Provenance: each value below was estimated by a machine-learned model emulating the named method, and none was calculated or measured. Some random noise has been added.

The ML-predicted r2SCAN+rVV10 functional places the relaxed adhesion energy (work per area to split the interface, minimized over which surface keeps the impurity) for the RuAl(110)/rhombohedral MoB2-type MoB2(10-14) boundary decorated with Cl at 0.38 monolayer coverage (remark: this method has passed no lab check, and failed one on pairs that react) at 0.55 J/m².
What does ML-predicted HSE06 give for the binding energy of a defect pair in bulk hexagonal BN with one Be atom in place of a host B atom next to an interstitial Mo atom (remark: all defects neutral)? 4.5 eV.
When the NP2V cluster in Ge (Fd-3m) (remark: all defects neutral) is treated with ML-predicted HSE06, the total cluster binding energy is 4.9 eV.
In the ML-predicted HSE06 description of the Nb_i defect in the first coordination shell of a single Nb atom replacing Ge in SiGe, ordered as zinc blende (the real alloy is random), the pairing energy (isolated neutral defects minus neutral pair, positive if bound) is 1.63 eV.
